Estimated by a model fitted to DFT

crystal	method	remark	work of separation W_sep [J/m²]
LaS(100) deposited on Ta2B(001)	ML-estimated r2SCAN+rVV10	-	2.06
R-3c GaF3(10-14) on P63/mmc BaAgSb(10-10)	ML-estimated r2SCAN+rVV10	-	0.89
R-3m KErS2(10-11) on P-3m1 MgI2(0001)	ML-estimated r2SCAN+rVV10	-	0.17
Ba(110)/Ta-ended Ta2B(001) interface	ML-estimated r2SCAN+rVV10	this method has passed no lab check, and failed one on pairs that react	1.91